Estimates for ideal, clean interfaces

holmium arsenide (100) on platinum digermanide (110) by ML-estimated r²SCAN+rVV10 → work of separation W_sep 1.26 J/m2
titanium monoboride (101) on ditantalum silicide (101) by ML-estimated r²SCAN+rVV10 → work of separation W_sep 4.79 J/m2
VFeSb(100) on magnesium germanium phosphide (001) by ML-estimated r²SCAN+rVV10 → work of separation W_sep 2.41 J/m2
body-centered cubic tungsten(100) on tungsten disulfide (0001) by ML-estimated r²SCAN+rVV10 (remark: this method failed a lab check: work of separation) → work of separation W_sep 1.7 J/m2